Machine-learning estimates, not calculations

compound, theory, remark, work of separation [J/m^2]
Cu(111)/La2BiO2(101), ML-predicted r2SCAN+rVV10, -, 1.55
La10Si8O3(10-10)/Pa(110), ML-predicted r2SCAN+rVV10, -, 2.48
Nb(110)/Ca3SiO(001), ML-predicted r2SCAN+rVV10, this method failed a lab check: work of separation, 1.15
R-3 MgTiO3(01-12) on P42/nmc HfO2(100), ML-predicted r2SCAN+rVV10, -, 2.07
Mo2GaC(10-10)/Ir(110), ML-predicted r2SCAN+rVV10, -, 3.49
MoSi2(001)/LaMg2(100), ML-predicted r2SCAN+rVV10, -, 2.91
P63/mmc Ti(0001) on Pmn21 Cu2ZnSiS4(110), ML-predicted r2SCAN+rVV10, this method failed a lab check: work of separation, 2.26
Ti2N(111)/LiF(100), ML-predicted r2SCAN+rVV10, this method failed a lab check: work of separation, 0.77
ScB2(0001)/SrGa4O7(100), ML-predicted r2SCAN+rVV10, this method failed a lab check: work of separation, 3.8
Ir(001) on WC-ended W2C(110) (ζ-Fe2N structure), ML-predicted r2SCAN+rVV10, "this method has passed no lab check, and failed one on pairs that react", 5.52
P63/mmc AlTi4N3(0001) on R-3 YI3(0001), ML-predicted r2SCAN+rVV10, this method failed a lab check: work of separation, 0.74
Zr2InN(0001)/ScB2(0001), ML-predicted r2SCAN+rVV10, -, 8.32
Pt2Ge3(001)/PdSi(101), ML-predicted r2SCAN+rVV10, -, 2.15
La4O4Se3(100)/ThO2(111), ML-predicted r2SCAN+rVV10, -, 0.69
Pt3Ge2(101)/Pt2Si(101), ML-predicted r2SCAN+rVV10, -, 2.41
Pnma Pd3B(110) on P42/mnm SnO2(100), ML-predicted r2SCAN+rVV10, this method failed a lab check: work of separation, 1.83
K(110) coating on W2C(111), ML-predicted r2SCAN+rVV10, "this method has passed no lab check, and failed one on pairs that react", 1.08
Ti6Ge5(010)/CaTiO3(100), ML-predicted r2SCAN+rVV10, this method failed a lab check: work of separation, 1.92
Ni2Ge(100)/Re(0001), ML-predicted r2SCAN+rVV10, -, 3.79
Ti(0001)/BaTe(100), ML-predicted r2SCAN+rVV10, this method failed a lab check: work of separation, 1.23
NdGa2(10-11)/Pd7Se2(10-1), ML-predicted r2SCAN+rVV10, -, 2.98
Rh(001) coating on O-terminated PtCoO2(01−11), ML-predicted r2SCAN+rVV10, "this method has passed no lab check, and failed one on pairs that react", 2.83
Th(111)/Mo2GaC(0001), ML-predicted r2SCAN+rVV10, -, 3.99
NaF(100)/SrO(100), ML-predicted r2SCAN+rVV10, -, 0.38